Estimated by a model fitted to DFT

According to ML-estimated r2SCAN+rVV10, LaCd(100) (Pm-3m) grown on TbN(100) (Fm-3m) (remark: this method failed a lab check: work of separation) has a work of separation of 1.75 J/m².

At the ML-estimated r2SCAN+rVV10 level, NbSe₂(0001) (P6₃/mmc) grown on LaTe(100) (Fm-3m) shows a work of separation of 1.56 J/m².

At the ML-estimated r2SCAN+rVV10 level, Lu(10-11) (P6₃/mmc) grown on LaOF(101) (P4/nmm) (remark: this method failed a lab check: work of separation) shows a work of separation of 1.4 J/m².

According to ML-estimated r2SCAN+rVV10, Fm-3m Pt(100) on P4/mmm CuAu(110) has a work of separation of 3.68 J/m².

At the ML-estimated r2SCAN+rVV10 level, Hf(0001) (P6₃/mmc) grown on SiGe(110) (F-43m) (remark: this method failed a lab check: work of separation) shows a work of separation of 3.52 J/m².

According to ML-estimated r2SCAN+rVV10, Cu₆Sn₅(100) (C2/c) grown on KNdTe₂(10-14) (R-3m) (remark: this method failed a lab check: work of separation) has a work of separation of 0.66 J/m².

At the ML-estimated r2SCAN+rVV10 level, Ni₂Ge(001) (Pnma) grown on CaWO₄(001) (I4₁/a) (remark: this method failed a lab check: work of separation) shows a work of separation of 0.89 J/m².

At the ML-estimated r2SCAN+rVV10 level, Fm-3m TiC(100) on P-6m2 MoP(10-10) shows a work of separation of 1.61 J/m².

According to ML-estimated r2SCAN+rVV10, NbB(010) (Cmcm) grown on TaB(111) (Cmcm) has a work of separation of 5.45 J/m².

According to ML-estimated r2SCAN+rVV10, Im-3m Ta(110) on P3221 CaIr2P2(10-10) (remark: this method failed a lab check: work of separation) has a work of separation of 2.66 J/m².

At the ML-estimated r2SCAN+rVV10 level, CoSi₂(110) (Fm-3m) grown on SrN₂O₆(110) (Pa-3) (remark: this method failed a lab check: work of separation) shows a work of separation of 1.31 J/m².

At the ML-estimated r2SCAN+rVV10 level, TaO₂(100) (P4₂/mnm) grown on K₂O(111) (Fm-3m) (remark: this method failed a lab check: work of separation) shows a work of separation of 0.48 J/m².

At the ML-estimated r2SCAN+rVV10 level, YB₂(11-20) (P6/mmm) grown on CuGaO₂(01-12) (R-3m) (remark: this method failed a lab check: work of separation) shows a work of separation of 1.41 J/m².

At the ML-estimated r2SCAN+rVV10 level, ZnTe(100) (F-43m) grown on InP(100) (F-43m) shows a work of separation of 1.64 J/m².

At the ML-estimated r2SCAN+rVV10 level, P42/mnm RuO2(100) on Cmcm BaPd(010) shows a work of separation of 2.18 J/m².

At the ML-estimated r2SCAN+rVV10 level, CoSi₂(111) (Fm-3m) grown on Ba₃SnO(100) (Pm-3m) shows a work of separation of 1.88 J/m².

At the ML-estimated r2SCAN+rVV10 level, Fm-3m Co(111) on Fm-3m ZrC(100) shows a work of separation of 2.89 J/m².

At the ML-estimated r2SCAN+rVV10 level, Ir₂P(111) (Fm-3m) grown on Nb₃Sn(111) (Pm-3n) shows a work of separation of 4.65 J/m².

At the ML-estimated r2SCAN+rVV10 level, Ni₂In₃(10-10) (P-3m1) grown on NaBr(100) (Fm-3m) (remark: this method failed a lab check: work of separation) shows a work of separation of 0.4 J/m².

According to ML-estimated r2SCAN+rVV10, Pm-3m HoTl(110) on P-3m1 PtTe2(0001) has a work of separation of 1.33 J/m².

At the ML-estimated r2SCAN+rVV10 level, TaC(100) (Fm-3m) grown on ZnTe(100) (F-43m) (remark: this method failed a lab check: work of separation) shows a work of separation of 1.01 J/m².

According to ML-estimated r2SCAN+rVV10, SiSe₂(010) (Ibam) grown on BaTiO₃(010) (Amm2) has a work of separation of 0.29 J/m².

According to ML-estimated r2SCAN+rVV10, Mg(10-10) (P6₃/mmc) grown on HfMo₂(111) (Fd-3m) has a work of separation of 3.42 J/m².

At the ML-estimated r2SCAN+rVV10 level, YIr₂(111) (Fd-3m) grown on LiBr(100) (Fm-3m) (remark: this method failed a lab check: work of separation) shows a work of separation of 0.86 J/m².

According to ML-estimated r2SCAN+rVV10, LiCl(100) (Fm-3m) grown on Ca₂Nb₂O₇(110) (Fd-3m) has a work of separation of 0.57 J/m².

According to ML-estimated r2SCAN+rVV10, Pd₂Si(0001) (P-62m) grown on Ni₂In₃(0001) (P-3m1) has a work of separation of 2.53 J/m².

At the ML-estimated r2SCAN+rVV10 level, Li(110) deposited on TaN-ended Ta₂N(10−11) (ε-Fe2N structure) (remark: this method has passed no lab check, and failed one on pairs that react) shows a work of separation of 2.13 J/m².

According to ML-estimated r2SCAN+rVV10, Pd(001) on Sr-ended SrZrO3(101) (orthorhombic perovskite structure) (remark: this method failed a lab check: a work of adhesion's change between two substrates) has a work of separation of 1.27 J/m².

According to ML-estimated r2SCAN+rVV10, P6/mmm YCo5(0001) on Fm-3m Ni(100) has a work of separation of 4.22 J/m².

At the ML-estimated r2SCAN+rVV10 level, TiSi₂(111) (Fddd) grown on YSi₂(101) (I4₁/amd) shows a work of separation of 2.1 J/m².

According to ML-estimated r2SCAN+rVV10, Hf₂Si(101) (I4/mcm) grown on Cu₃Al(001) (Pmmn) has a work of separation of 3.41 J/m².

At the ML-estimated r2SCAN+rVV10 level, Nd(0001) (P6₃/mmc) grown on CuBSe₂(101) (I-42d) (remark: this method failed a lab check: work of separation) shows a work of separation of 2.12 J/m².